Q: What does an ML model of a dielectric-dependent hybrid+SOC give for NaTaO3/KSbO3 on K0.5Ag0.5TaO3(001) (remark: this method failed a lab check)?
A: The electron barrier from the first layer into the second is -2.9 eV.

Task: estimate the ML-r2SCAN result for Ra8Li2Ca2MgAu2O15 (Cmcm).
Answer: electronic permittivity 4.2

Task: estimate the ML-r2SCAN result for a neutral nitrogen-site vacancy (VN) in Zn<sub>2</sub>SiGeN<sub>4</sub> (Pna2<sub>1</sub>) (in the nitrogen-rich limit).
Answer: formation energy 4.0 eV

Task: estimate the ML-HSE06 result for Sr<sub>2</sub>FeCr<sub>2</sub>O<sub>6</sub> (C2/m).
Answer: electronic permittivity 4.4

Task: estimate the ML-r2SCAN result for PbPdGd (P-62m).
Answer: formation energy -0.8 eV per atom

Q: What does ML-r2SCAN, quasi-harmonic to first order give for RhRu<sub>2</sub>NbHf<sub>3</sub> (Amm2)?
A: The mean linear thermal expansion at 300 K by r2SCAN is 7 10⁻⁶/K.

Q: What does an ML model of the study of a defect (r2SCAN, against HSE06's band edges) give for Ge on V's site in AgVO2F2 (Cmmm) (remark: further charges may be stable)?
A: The defect's formation energy in mid-gap, under the growth that favours it is 1.9 eV.

Task: estimate the ML-r2SCAN result for a CoRh gate electrode on HfSiO<sub>4</sub> (remark: a learned potential made the glass; this method failed a lab check).
Answer: effective work function 4.9 eV

Task: estimate the ML-HSE06+SOC result for a ZnO/Mg<sub>0.0625</sub>Cd<sub>0.25</sub>Zn<sub>0.6875</sub>O heterostructure (substrate: GaN(0001)) (remark: this method failed a lab check).
Answer: hole barrier from the first layer into the second 0.0 eV

Q: What does ML-r2SCAN give for the (201) facet of InY<sub>2</sub>U<sub>2</sub> (P4/mbm)?
A: The work function is 3.4 eV.

Q: What does ML-r2SCAN+rVV10 give for Ti<sub>2</sub>GaC(0001) on MgO(100) (remark: this method failed a lab check)?
A: The work of separation is 1.1 J/m².

Task: estimate the ML-r2SCAN and r2SCAN+rVV10 result for CdAg<sub>2</sub>SiSe<sub>2</sub>S<sub>2</sub> (P6<sub>3</sub>mc).
Answer: static dielectric constant 9